Rough figures, taken from calculations and perturbed at random.

Note that the approximate r2SCAN charge-state transition level (1+/0) referenced to the VBM for Si on Hf's site next to W on Hf's site in HfZrO4 (Pc, an ordered alloy) is about 2.90 eV.
For the charge-state transition level (1+/0) referenced to the VBM of Si on Hf's site next to W on Hf's site in monoclinic HfO2 (P21/c), approximate HSE06 yields about 4.1 eV.
If approximate HSE06 is used for Al on Si's site next to a vacancy of Si in diamond cubic Si (Fd-3m), the resulting acceptor ionization energy (0/1−) is about 0.68 eV.
For reference, the approximate r2SCAN charge-state transition level (4+/1+) referenced to the VBM for the B$_{\mathrm{C}}$–B$_{\mathrm{C}}$ complex in 4H-carborundum (remark: B_C–B_C(+4) may not be converged; at or just beyond a band edge in HSE06) is about -0.14 eV.
